Output of a DFT surrogate for real and hypothetical materials (not simulated directly).

ML-r2SCAN+rVV10 run on CaErPb3Br8Cl3 [R-3m], (10-11) surface finished: E_surf = 0.23 J m⁻²
ML-r2SCAN with HSE06 band edges run on RuB2/AlN(000-1) contact (remark: this method failed a lab check) finished: ΦBn = 1.79 eV
ML-BEEF-vdW, on RPBE's structures run on (001) orthorhombic Ti3TaAlGe7 surface [Pmm2, #25] finished: ΔE_ads of H* (DFT, BEEF-vdW) = 0.11 eV
ML-r2SCAN with HSE06 band edges run on W5Si3/Si(111) contact, with segregated C (remark: this method failed a lab check) finished: ΦBn = 0.60 eV
ML-r²SCAN run on Ca3CuZr3 [C2/m] finished: predicted bandgap energy = 0.00 eV
ML-r2SCAN+rVV10 run on TiN(001)/Ta-terminated TaB2(0001) (aluminium diboride type) (remark: this method failed a lab check) finished: ideal work of separation = 3.08 J m⁻²
ML-r2SCAN+rVV10 run on TiOCl (2L) (remark: this method failed a lab check) finished: W_sep = 0.223 J m⁻²
ML-r²SCAN run on hexagonal sodium magnesium orthophosphate (NaMgPO4) [P63, #173] finished: orientation-averaged linear expansion coefficient α(300 K) = 10.6 10⁻⁶/K
ML-r2SCAN+rVV10 run on h-BN monolayer on a Nb2CS2 electrode finished: unrelaxed W_sep = 0.30 J m⁻²
ML-r²SCAN run on Ag3Si deposited on HfO2 (remark: a learned potential made the glass) finished: rigid work of separation = 0.90 J m⁻²
ML-r²SCAN run on non-crystalline HfYSrOx (Hf:Y:Sr = 79:15:6) (remark: a learned potential made the glass) finished: εs = 18.6
ML-r2SCAN+rVV10 with HSE06 band edges run on tetragonal Ag2InAlSe4 [I-4, #82], Mg atom occupying an In lattice site (remark: further charges may be stable) finished: acceptor level (0/-) above Ev = 0.08 eV
ML-r²SCAN run on LaNbO4 [Pbcn] finished: high-frequency dielectric constant ε∞ (r2SCAN) = 4.44
ML-r²SCAN run on PdTe/InGaP2(001) contact finished: interface energy = 0.53 J m⁻²
ML-r²SCAN run on tetragonal Mn2GeS4 [P4, #75] (remark: without LO-TO splitting) finished: highest phonon wavenumber at q = 0 (without LO–TO splitting) = 378 cm-1
ML-r²SCAN run on TiP/c-BN(110) contact finished: interface energy = 3.41 J m⁻²
ML-r²SCAN run on monoclinic Sr14V7GaSe28S [C2/m, #12] (remark: without LO-TO splitting) finished: highest phonon wavenumber at q = 0 (without LO–TO splitting) = 390 cm-1
ML-r2SCANh run on Cd2BiO2(AsO4) [Cmc21], neutral O vacancy, O-rich finished: energy of formation = 2.66 eV
ML-r²SCAN run on tetragonal Cu2Pd10W [P4/mmm, #123] finished: plasma frequency = 3.84 eV
ML-r²SCAN run on (10-11) hexagonal YFeRh3B surface [P6/mmm, #191] finished: workfunction = 3.92 eV
ML-HSE06 run on (10-14) rhombohedral KNdTe2 surface [R-3m, #166], from the bulk band edges (remark: 4f levels left out) finished: ionization potential (IP) = 4.94 eV
ML-r²SCAN run on (100) tetragonal Sr2Cu6As5 surface [I4/mmm, #139] finished: workfunction = 4.13 eV
ML-r2SCAN+rVV10 run on triclinic TiIn3Cu3GeTe8 [P-1, #2], at 300 kelvin finished: isotopically pure lattice thermal conductivity = 0.60 W/m-K
ML-r2SCAN with HSE06's shift run on amorphous Al50Si30Ni20 oxide (remark: a learned potential made the glass; this method failed a lab check) finished: predicted Tauc-plot optical bandgap = 4.94 eV